Estimates, from a fitted model

For each compound: ML-estimated elastic constant c12 [gigapascals]; ML-estimated volume per atom [Å³]
C6Ce: 80 10.66
Ag0.92Cu0.08InS2: 53 23.9
KCl0.55Br0.45: 7.3 33.2
CoCrPd: 131 12.99
TiCoNi: 140 12.50
K2PdRu2Br12: 9.6 30.4
Au2Li: 91 17.05
Si0.93Sn0.07: 54 20.9
Zn0.86Cu0.14O: 118 11.77
Ca0.77Ni0.23O: 71 12.56
Al1.3Fe2.925Hf0.6Mg0.069Na0.081S12Si3 (Ia-3d): 39.8 19.52